NP<sub>3</sub> (Cm) (evaluated at temperature T = 300 K) was studied in ML-r²SCAN+rVV10, where its coherences' conductivity κ<sub>C</sub> as a percentage of total lattice thermal conductivity equals 0. BaSr2ZnSi2O8 (P-3m1) (at 300 K) was studied in ML-r²SCAN, where its coherences' conductivity κ<sub>C</sub> as a percentage of total lattice thermal conductivity equals 25.